cubic CaSc<sub>3</sub>O<sub>3</sub>N [Pm-3m, #221] was studied in ML-DFT (r2SCAN), where its ε′(633 nm) equals -4.7. tetragonal Zr<sub>6</sub>C<sub>2</sub>Sb<sub>3</sub> [I4/mmm, #139] was studied in ML-DFT (r2SCAN), where its E-modulus equals 125 GPa.